These calculated values have been blurred a little, so none is exact

Within approximate HSE06, the O vacancy and the Al monovacancy on neighbouring sites in theta-Al2O3 (C2/m) is found to have a 0/-1 ionization level above the VBM of 1.57 eV. A vacancy on the O sublattice with a single N atom replacing O as its nearest neighbour in alpha-quartz GeO2 was studied in approximate HSE06 (remark: N_O–v_O(0) has rearranged away from the named sites; N_O–v_O(-1) has rearranged away from the named sites), where its (0/-1) level measured from the valence band maximum equals 4.17 eV.